Predictions of a model fitted to DFT for real and hypothetical materials

1L zirconium diselenide/gold (111) was studied in ML-r2SCAN+rVV10, where its rigid work of separation equals 0.65 J/m2.
monolayer InSe on Cu(100) was studied in ML-r2SCAN+rVV10, where its rigid work of separation equals 0.85 J/m2.
Within ML-r2SCAN+rVV10, 1L α-In2Se3 (octahedral indium down)/yttrium (0001) is found to have a rigid work of separation of 6.05 J/m2.
Within ML-r2SCAN+rVV10, 1L molybdenum diselenide/nickel (111) is found to have a rigid work of separation of 1.24 J/m2.
Within ML-r2SCAN+rVV10, monolayer MoTe2 on Mo(110) is found to have a rigid work of separation of 1.59 J/m2.
Within ML-r2SCAN+rVV10, 1L tin monoxide/copper (100) is found to have a rigid work of separation of 1.24 J/m2.
1L zirconium trisulfide/zirconium ditelluride was studied in ML-r2SCAN+rVV10, where its rigid work of separation equals 0.27 J/m2.
1L tin selenide/zirconium silicon telluride was studied in ML-r2SCAN+rVV10, where its rigid work of separation equals 0.36 J/m2.
monolayer WSi2N4 on Ga(010) was studied in ML-r2SCAN+rVV10, where its rigid work of separation equals 0.26 J/m2.
1L palladium diselenide/ruthenium (0001) was studied in ML-r2SCAN+rVV10, where its rigid work of separation equals 3.44 J/m2.
Within ML-r2SCAN+rVV10, monolayer SnO on Cu(110) is found to have a rigid work of separation of 1.23 J/m2.
Within ML-r2SCAN+rVV10, 1L tungsten diselenide/zinc (10-10) is found to have a rigid work of separation of 0.40 J/m2.
monolayer BiOCl on Sn(100) was studied in ML-r2SCAN+rVV10, where its rigid work of separation equals 0.27 J/m2.
1L tin selenide/iridium oxide (110) was studied in ML-r2SCAN+rVV10, where its rigid work of separation equals 2.49 J/m2.
1L bismuth oxyiodide/Ti2CCl2 was studied in ML-r2SCAN+rVV10, where its rigid work of separation equals 0.23 J/m2.
1L lead iodide/nickel (0001) was studied in ML-r2SCAN+rVV10, where its rigid work of separation equals 0.80 J/m2.
monolayer InSe on Mo(110) was studied in ML-r2SCAN+rVV10, where its rigid work of separation equals 4.13 J/m2.
1L bismuth oxybromide/Pt3Sn (111) was studied in ML-r2SCAN+rVV10, where its rigid work of separation equals 0.35 J/m2.
monolayer phosphorene on Os(0001) was studied in ML-r2SCAN+rVV10, where its rigid work of separation equals 3.72 J/m2.
1L titanium trisulfide/copper (100) was studied in ML-r2SCAN+rVV10, where its rigid work of separation equals 1.55 J/m2.
1L zirconium triselenide/nickel disilicide (111) was studied in ML-r2SCAN+rVV10, where its rigid work of separation equals 0.99 J/m2.
1L bismuth oxychloride/rhenium (0001) was studied in ML-r2SCAN+rVV10, where its rigid work of separation equals 0.53 J/m2.
monolayer PtSe2 on PdTe2 was studied in ML-r2SCAN+rVV10, where its rigid work of separation equals 0.31 J/m2.
1L indium monoselenide/zirconium silicon selenide was studied in ML-r2SCAN+rVV10, where its rigid work of separation equals 0.28 J/m2.